Q: What does ML-HSE06 + spin-orbit coupling give for In0.125Ga0.875N/Al0.1875Ga0.8125N on Cd0.125Zn0.875O(10−10) (remark: this method failed a lab check)?
A: The valence band offset E_v(In0.125Ga0.875N) − E_v(Al0.1875Ga0.8125N) is 0.10 eV.

Q: What does ML-r²SCAN give for Sc3MoPt2 (P-3m1, No. 164)?
A: The plasma frequency is 3.98 eV.